README: all listed values are machine-learned estimates of what the stated method would give and should not be cited as calculations or measurements. Some random noise has been added.

Within the surrogate r2SCAN approximation, the interfacial segregation energy (energy at the preferred interface site, taking the semiconductor interior as zero) for an interface between amorphous SiO1.22N0.52 and SiGe(001) containing the Mn interstitial (remark: an idealized interface; a learned potential made the glass) takes the value -0.9 eV.
The interfacial dopant segregation energy that surrogate r2SCAN assigns to the Mg/Si(110) heterointerface hosting As substituting for Si (remark: an idealized interface) is -0.9 eV.
With exchange and correlation described by surrogate r2SCAN, the interface segregation energy for Si at a site normally held by Ge at the interface of Ge(001) with an overlayer of HfRh (relaxed from COD 1522742) (remark: an idealized interface) is -0.01 eV.
Note on In substituting for Si at the junction of ZrSi2 (C49) and Si(110) (remark: an idealized interface): interfacial dopant segregation energy with surrogate r2SCAN is about -1.97 eV.
Density functional theory with surrogate r2SCAN puts the segregation energy per atom (most stable interface position minus a position inside the semiconductor) for the amorphous Ga2O3/Si3Ge(001) interface with P on the Si sublattice (remark: an idealized interface; a learned potential made the glass) at -1.0 eV.
Turning to a single Au interstitial located at the Si(001)/amorphous La2O3 boundary (remark: an idealized interface; a learned potential made the glass), the surrogate r2SCAN segregation energy (dopant energy at the best interface site minus that inside the semiconductor) amounts to -0.7 eV.
For reference, the surrogate r2SCAN segregation energy (negative when the best interface site is more stable than a site inside the semiconductor) for the Ta_i defect at the interface that SiGe(110) forms with Cu (fcc) (remark: an idealized interface) is -2.0 eV.
Next is a single Ti interstitial at the boundary between Si(001) and a film of amorphous Sc0.6La0.4O1.5 (remark: an idealized interface; a learned potential made the glass), where surrogate r2SCAN puts the segregation energy per atom (most stable interface position minus a position inside the semiconductor) at about -2.1 eV.
System: a single Zr interstitial at the junction of ZrW2 and Si(110) (remark: an idealized interface); functional: surrogate r2SCAN; segregation energy (dopant energy at the best interface site minus that inside the semiconductor): -3.1 eV.
